Neural-network predictions for known or invented materials (not calculations):

We ran ML-r2SCAN+rVV10 with HSE06 band edges on substitutional P on the Se site (P$_{Se}$) in ordered ZnTe$_{0.25}$Se$_{0.75}$ [R3m] (in the growth limit that most favours this defect) (remark: further charges may be stable) and found that its formation energy with Fermi level in mid gap is 0.0 eV. We ran an ML model of a learned potential on amorphous Ge12As15Te73 and found that its density is 5.4 g/cm³. When the TiCr$_2$–AlGaAs$_2$(001) interface is calculated with ML-r2SCAN, the interface energy is 0.5 J/m². We ran ML-r2SCAN on the yttrium plutonium oxide YPuO$_5$ [C2/c] (temperature: 300 K) and found that its isotopically pure lattice thermal conductivity is 4 W/(m K). We ran ML-r2SCAN+U on the manganese zinc iron oxide Mn$_4$Zn$_2$Fe$_4$O$_{13}$ [P2$_1$] and found that its formation energy is -1.8 eV/atom. When the strontium antimonide Sr$_5$Sb$_3$ [P6$_3$/mcm] is calculated with ML-HSE06, the predicted band gap is 0.0 eV. When the nickel palladium sulfide Ni$_3$PdS$_8$ [C2/m] is calculated with ML-r2SCAN+rVV10, the bulk modulus is 58 GPa. We ran ML-r2SCAN on the actinium chloride AcCl$_3$ [C2/m] and found that its shear modulus is 12 GPa. When tetragonal BaHfN2(001) covered by tetragonal Cu2ZnGeS4(001) is calculated with ML-r2SCAN+rVV10 (remark: this method failed a lab check), the work of separation is 1.3 J/m². We ran ML-PBEsol on Ti20Si13 [C2/c] and found that its predicted band gap is 0.0 eV. When Mn$_3$Sb(PO$_4$)$_6$ [R3] is calculated with ML-r2SCAN+U, the shear modulus is 49 GPa. When the interface between Ni(111) and zinc blende-structured BAs(110) is calculated with ML-r2SCAN+rVV10 with HSE06 band edges, the electron barrier is 1.5 eV. When SrMg$_{26}$Zn$_9$CdS$_{37}$ [Cmc2$_1$] is calculated with an ML model of an optimally tuned hybrid with spin-orbit coupling, the predicted band gap is 4.8 eV. We ran ML-r2SCAN on the (31-1) surface of Cs6Au5Br [C2/m] and found that its surface energy is 0.2 J/m2. When Cs4Te3Br3 [P1] is calculated with ML-r2SCAN+rVV10, the predicted band gap is 1.0 eV. We ran ML-r2SCAN on melt-quenched amorphous Ga$_2$O$_3$-Al$_2$O$_3$-TiO$_2$ (30.3 mol% Al$_2$O$_3$ and 16.5 mol% TiO$_2$, balance Ga$_2$O$_3$) (remark: a learned potential made the glass) and found that its formation energy is -2.6 eV/atom. We ran ML-r2SCAN on the neodymium gallium antimonide Nd$_5$Ga$_2$Sb [P2$_1$/m] and found that its shear modulus is 27 GPa. When amorphous Zr47Hf38Al15 oxynitride with 8% N is calculated with ML-r2SCAN+rVV10 (remark: a learned potential made the glass), the formation energy is -3.4 eV/atom. We ran ML-r2SCAN+U on Hf3CrSn2O9 [C2/m] and found that its electron effective mass is 0.9 m_e. When FrNaP$_4$Au$_4$ [Pm] is calculated with ML-r2SCAN, the electron effective mass is 0.3 m_e. When Al$_2$O$_3$ with a Zr$_3$In metal gate is calculated with ML-r2SCAN (remark: a learned potential made the glass; this method failed a lab check), the effective work function is 3.7 eV. We ran ML-r2SCAN with HSE06 band edges on a native Si interstitial (Si$_{i}$) in Si$_7$C$_6$ [P222$_1$] (in the growth limit that most favours this defect) (remark: further charges may be stable) and found that its formation energy with Fermi level in mid gap is 5.2 eV. When Ca$_2$SbN$_3$(131) [C2/m] is calculated with ML-r2SCAN, the ionization potential is 3.8 eV. When Ti on Zr's site in Mg4Zr3TiO12 [P-1] (in the growth that favours it most) is calculated with ML-r2SCAN with HSE06 band edges (remark: further charges may be stable), the formation energy with Fermi level in mid gap is 0.1 eV.